Neural-network predictions for known or invented materials:

Calculations on amorphous Na2O-Y2O3-B2O3 (molar ratio 81:15:4) with ML-r2SCAN+rVV10 (remark: a learned potential made the glass) yield a formation energy E_f of -2.12 eV atom⁻¹.
Calculations on amorphous Y2O3-TiO2 (molar ratio 38.9:61.1) with ML-r2SCAN+rVV10 (remark: a learned potential made the glass) yield a formation energy E_f of -3.67 eV atom⁻¹.
With ML-r2SCAN+rVV10, we obtain for amorphous TiO2-HfO2-La2O3 (molar ratio 60.8:28.7:10.5) (remark: a learned potential made the glass) a formation energy E_f of -3.55 eV atom⁻¹.
Calculations on amorphous TiO2-Ta2O5-Nb2O5 (molar ratio 56.1:25.9:18) with ML-r2SCAN+rVV10 (remark: a learned potential made the glass) yield a formation energy E_f of -3.06 eV atom⁻¹.
With ML-r2SCAN+rVV10, we obtain for amorphous Se82Ag10Ga8 (remark: a learned potential made the glass) a formation energy E_f of -0.04 eV atom⁻¹.
Calculations on amorphous WO3-HfO2-Al2O3 (molar ratio 62.6:27.5:9.9) with ML-r2SCAN+rVV10 (remark: a learned potential made the glass) yield a formation energy E_f of -2.68 eV atom⁻¹.
Calculations on amorphous GeO2-TeO2-La2O3-WO3 (molar ratio 70.2:13.8:6.4:9.6) with ML-r2SCAN+rVV10 (remark: a learned potential made the glass) yield a formation energy E_f of -1.93 eV atom⁻¹.
With ML-r2SCAN+rVV10, we obtain for amorphous Ni55H45 (1.337 g/cc) (remark: a learned potential made the glass) a formation energy E_f of 0.14 eV atom⁻¹.
Calculations on amorphous B67Zr21N12 with ML-r2SCAN (remark: a learned potential made the glass) yield a formation energy E_f of -0.57 eV atom⁻¹.
Calculations on amorphous Bi0.79Mg0.21O0.83N0.37 with ML-r2SCAN+rVV10 (remark: a learned potential made the glass) yield a formation energy E_f of -1.15 eV atom⁻¹.
Calculations on amorphous Al49Si32Hf11Zr8 oxynitride with 50% N with ML-r2SCAN+rVV10 (remark: a learned potential made the glass) yield a formation energy E_f of -2.22 eV atom⁻¹.
With ML-r2SCAN, we obtain for amorphous Mo78Co22 (remark: a learned potential made the glass) a formation energy E_f of 0.31 eV atom⁻¹.
Calculations on amorphous Te54S29Si9Ge8 with ML-r2SCAN+rVV10 (remark: a learned potential made the glass) yield a formation energy E_f of -0.14 eV atom⁻¹.
With ML-r2SCAN+rVV10, we obtain for amorphous TiO2-PbO (molar ratio 72:28) (remark: a learned potential made the glass) a formation energy E_f of -2.91 eV atom⁻¹.
Calculations on amorphous In2O3-ZnO-ZrO2 (molar ratio 26.6:43:30.4) with ML-r2SCAN+rVV10 (remark: a learned potential made the glass) yield a formation energy E_f of -2.24 eV atom⁻¹.
Calculations on amorphous Lu0.96B0.04O0.83N0.45 with ML-r2SCAN+rVV10 (remark: a learned potential made the glass) yield a formation energy E_f of -2.87 eV atom⁻¹.
With ML-r2SCAN+rVV10, we obtain for amorphous Si0.42Mg0.27Nb0.18Zn0.13O1.49N0.13 (remark: a learned potential made the glass) a formation energy E_f of -2.67 eV atom⁻¹.
Calculations on amorphous La69Se19Sr12 oxide with ML-r2SCAN+rVV10 (remark: a learned potential made the glass) yield a formation energy E_f of -3.19 eV atom⁻¹.
With ML-r2SCAN+rVV10, we obtain for amorphous Al53Ti31Y16 oxide (remark: a learned potential made the glass) a formation energy E_f of -3.38 eV atom⁻¹.
Calculations on amorphous Y2O3-Al2O3 (molar ratio 66:34) with ML-r2SCAN+rVV10 (remark: a learned potential made the glass) yield a formation energy E_f of -3.65 eV atom⁻¹.
With ML-r2SCAN+rVV10, we obtain for amorphous Nb2O5-Ga2O3-Ta2O5 (molar ratio 73:21:6) (remark: a learned potential made the glass) a formation energy E_f of -2.71 eV atom⁻¹.
Calculations on amorphous Al2O3-TeO2 (molar ratio 70.9:29.1) with ML-r2SCAN+rVV10 (remark: a learned potential made the glass) yield a formation energy E_f of -2.81 eV atom⁻¹.
With ML-r2SCAN+rVV10, we obtain for amorphous Se51Sb25Ge24 (remark: a learned potential made the glass) a formation energy E_f of -0.13 eV atom⁻¹.
Calculations on amorphous In0.95Al0.05O0.93N0.38 with ML-r2SCAN+rVV10 (remark: a learned potential made the glass) yield a formation energy E_f of -1.35 eV atom⁻¹.
With ML-r2SCAN+rVV10, we obtain for amorphous In2O3-ZnO-Ga2O3-SnO2 (molar ratio 23.8:40.6:16.1:19.6) (remark: a learned potential made the glass) a formation energy E_f of -1.77 eV atom⁻¹.
Calculations on amorphous HfO2-La2O3-SiO2 (molar ratio 85.6:7:7.5) with ML-r2SCAN+rVV10 (remark: a learned potential made the glass) yield a formation energy E_f of -3.71 eV atom⁻¹.
Calculations on amorphous Cr64B36 (2.417 g/cc) with ML-r2SCAN+rVV10 (remark: a learned potential made the glass) yield a formation energy E_f of 0.22 eV atom⁻¹.
With ML-r2SCAN+rVV10, we obtain for amorphous Bi0.8Al0.2O1.37N0.09 (remark: a learned potential made the glass) a formation energy E_f of -1.60 eV atom⁻¹.
With ML-r2SCAN+rVV10, we obtain for amorphous Sc2O3-HfO2-Y2O3 (molar ratio 32.1:50.7:17.2) (remark: a learned potential made the glass) a formation energy E_f of -3.77 eV atom⁻¹.
Calculations on amorphous In2O3-ZnO-SnO2 (32.9 mol% ZnO and 30.1 mol% SnO2, balance In2O3) with ML-r2SCAN+rVV10 (remark: a learned potential made the glass) yield a formation energy E_f of -1.73 eV atom⁻¹.
With ML-r2SCAN, we obtain for amorphous Co62Ti21Sc12Hf5 (remark: a learned potential made the glass) a formation energy E_f of -0.09 eV atom⁻¹.
Calculations on amorphous Ta2O5-Nb2O5-La2O3 (molar ratio 67:22:11) with ML-r2SCAN+rVV10 (remark: a learned potential made the glass) yield a formation energy E_f of -3.07 eV atom⁻¹.